Estimates, from a fitted model

# ML-estimated thermal conductivity [W/(cm K)]; ML-estimated rigidity modulus [GPa]; ML-estimated θ_D [kelvins]
AgAlMn3Te8, 0.0073 17.3 180
Y2Te3, 0.017 22.4 207
MgGeAs2, 0.08 27.4 296
Ag2.1As0.19Se0.81, 0.0028 14.2 154
ScSmLi2I8, 0.0050 8.5 138
Mg2Ge0.33Si0.67, 0.040 47.5 535
Co5Bi3O12, 0.037 48.9 347
Ba1.9Cd0.1GeSe4 (Pnma), 0.0074 15.6 182
Ca1.008Mg0.984Fe0.0042Dy0.0009Sr0.003C2O6, 0.055 46.5 579
Er2Dy2Yb2Si6O21, 0.039 67 480
RhFe2, 0.58 68 374
Gd5Ge2Sn2, 0.023 38.5 230
ZrCaBi, 0.08 31.1 216
Ag5KTe3, 0.0021 11.1 137
Ca2SrAs2, 0.034 23.5 267
Ag0.98Lu0.02, 2.7 30.1 225
Cs2NaBr3, 0.0056 7.9 146
Mg4Sb2As2Ge, 0.024 23.6 267
ZnSb2Se4, 0.009 14.1 173
AgAs0.99Sb0.01Se2, 0.0069 22.8 216
Mg0.3Ti1.7N2 (Fm-3m), 0.27 184 872
SbBO4, 0.26 64 503
CeHf2O6, 0.048 85 429
Be2KP3O10, 0.025 33.9 510
Eu0.9Ba0.1O, 0.019 52 333
GeTeSeCl (P-1), 0.010 9.1 154
BaMn2SiSe6, 0.0077 19.4 213
NiSiO3, 0.071 79 663
Ba0.7Ca0.3CuO2, 0.028 48.4 356
K3Sb2Br9, 0.0041 6.8 141
LaTi2KS6, 0.0073 23.2 281
Tl8.14K0.86CeTe6, 0.0043 13.0 124